Mg2FeAsO6 [R3, #146] by ML-r2SCAN+U (remark: without LO-TO splitting) -> ω_max(Γ) 716 cm-1
LiAl2VO6 [P1] by ML-r2SCAN+U (remark: without LO-TO splitting) -> ω_max(Γ) 878 cm-1
KVF6 [C2/c, #15] by ML-r2SCAN+rVV10 (remark: without LO-TO splitting) -> ω_max(Γ) 729 cm-1
Zn2SnSiAs4 [I-4, #82] by ML-r²SCAN (remark: without LO-TO splitting) -> ω_max(Γ) 381 cm-1
NiV4S8 [P63/mmc, #194] by ML-r2SCAN+rVV10 (remark: without LO-TO splitting) -> ω_max(Γ) 444 cm-1
Th2Zr6N7 [I41md, #109] by ML-r²SCAN (remark: without LO-TO splitting) -> ω_max(Γ) 568 cm-1
La4PtSe3 [P4/m] by ML-r²SCAN (remark: without LO-TO splitting) -> ω_max(Γ) 164 cm-1
C8H20Cu3I2O14P4 [P-1, #2] by ML-r2SCAN+rVV10 (remark: without LO-TO splitting) -> ω_max(Γ) 3522 cm-1
Cu2O3 [Fdd2, #43] by ML-r²SCAN (remark: without LO-TO splitting) -> ω_max(Γ) 653 cm-1
Pb4PtIr3O14 [R-3m] by ML-r²SCAN (remark: without LO-TO splitting) -> ω_max(Γ) 683 cm-1
Na2PSeS2 [C2/m, #12] by ML-r2SCAN+U (remark: without LO-TO splitting) -> ω_max(Γ) 578 cm-1
LaFeSi2 [Cmcm, #63] by ML-r²SCAN (remark: without LO-TO splitting) -> ω_max(Γ) 377 cm-1
CaY2HfSe6 [Pmn21, #31] by ML-r2SCAN+rVV10 (remark: without LO-TO splitting) -> ω_max(Γ) 249 cm-1
BaMgO2 [Cmcm, #63] by ML-r²SCAN (remark: without LO-TO splitting) -> ω_max(Γ) 608 cm-1
Be3CrO7 [P212121, #19] by ML-r2SCAN+U (remark: without LO-TO splitting) -> ω_max(Γ) 1187 cm-1
Ba2FeNi4BrF13 [P-1, #2] by ML-r2SCAN+U (remark: without LO-TO splitting) -> ω_max(Γ) 500 cm-1
SrSi2S5 [I-42d] by ML-r2SCAN+rVV10 (remark: without LO-TO splitting) -> ω_max(Γ) 608 cm-1
CsScTe2 [R3m, #160] by ML-r2SCANh (remark: without LO-TO splitting) -> ω_max(Γ) 231 cm-1
Nd3AlO6 [Cmc21] by ML-r²SCAN (remark: without LO-TO splitting) -> ω_max(Γ) 736 cm-1
Zn3Ta4(PO4)6 [P-1, #2] by ML-r2SCAN+U (remark: without LO-TO splitting) -> ω_max(Γ) 1201 cm-1
Cu2NiSnO4 [C2/m, #12] by ML-r²SCAN (remark: without LO-TO splitting) -> ω_max(Γ) 686 cm-1
CaY2O4 [Cmcm] by ML-r²SCAN (remark: without LO-TO splitting) -> ω_max(Γ) 611 cm-1
Ti14Mn3Ir3Rh6S48 [I-4, #82] by ML-r²SCAN (remark: without LO-TO splitting) -> ω_max(Γ) 418 cm-1
Ba6TiV4O18 [R-3m, #166] by ML-r²SCAN (remark: without LO-TO splitting) -> ω_max(Γ) 921 cm-1